Compound & Space group & Method & Result \\
\hline
PrInO3 & P63cm & ML-r2SCAN meta-GGA & high-frequency dielectric constant ε∞ (r2SCAN) 4.19 \\
Hg3Sr2O6 & P21/c & ML-r2SCAN meta-GGA & high-frequency dielectric constant ε∞ (r2SCAN) 4.59 \\
Cu2OF2 & C2/c & ML-r2SCAN+U+rVV10 and HSE06 & ε_inf 3.25 \\
chalcopyrite BeGeAs2 & - & ML-HSE06 hybrid DFT & ε_inf 10.6 \\
scheelite GdTaO4 & - & ML-HSE06 hybrid DFT & ε_inf 4.04 \\
Zr3F10Mn2N2S2 & Cmc21 & ML-r2SCAN+rVV10 and HSE06 & ε_inf 3.52 \\
Ra2Fe2Ti4O13 & C2/m & ML-HSE06 hybrid DFT & ε_inf 4.73 \\
V2B2N2(BF4)F3 & P-6c2 & ML-HSE06 hybrid DFT & ε_inf 2.41 \\